Estimates for ideal, clean interfaces

* tetragonal WSi2(001) on a pyrite-type PdSb2(110) substrate: ML-estimated r2SCAN+rVV10 work per unit area to separate the interface into two free surfaces 2.22 J m-2
* P4/mmm CoPt(001) on R-3m RbErO2(0001): ML-estimated r2SCAN+rVV10 (remark: this method failed a lab check: work of separation) work per unit area to separate the interface into two free surfaces 0.52 J m-2
* α-Pa(110) on a monoclinic CuAl(11-2) substrate: ML-estimated r2SCAN+rVV10 work per unit area to separate the interface into two free surfaces 3.2 J m-2
* orthorhombic Rb2ZnCl4(001) on a tetragonal AgYTe2(100) substrate: ML-estimated r2SCAN+rVV10 work per unit area to separate the interface into two free surfaces 0.34 J m-2